To the reader: each result here is what a machine-learned model estimates the named functional would give, not a calculation or measurement. Some random noise has been added.

The table lists the estimated HSE06 neutral-state binding energy for the Sc-on-La substitution and an interstitial O atom on neighbouring sites in hexagonal La2O3 as 0.0 eV.
The estimated HSE06 result for the complex binding energy (sum of the two neutral formation energies minus that of the neutral pair) of InGaAs2 containing an interstitial B atom and substitutional Ba on the In site as nearest neighbours is 0.8 eV.
Here the pair binding energy for C substituting for P adjacent to As occupying one P site in zinc-blende GaP (remark: all defects neutral) is given by estimated HSE06 as 0.24 eV.
The estimated HSE06 value of the neutral-pair binding energy (positive when the pair is more stable than its separate neutral parts) for Ga at a site normally held by Cu directly beside one S atom in place of a host O atom in Cu2O is about -0.1 eV.
